Surrogate-model predictions

Task: estimate the ML-predicted DFT (r2SCAN) result for interstitial tantalum (Ta_i) diffusion in β-Ga2O3 (space group C2/m, No. 12) (singly positive).
Answer: migration barrier 1.31 eV